Estimated by a model fitted to DFT

{"compound": "monoclinic HfO2", "system": "nearest-neighbour pair of the Mo_Hf substitutional defect and Nb at a site normally held by Hf", "method": "ML-HSE06", "complex binding energy for total charge +2 [eV]": -0.16}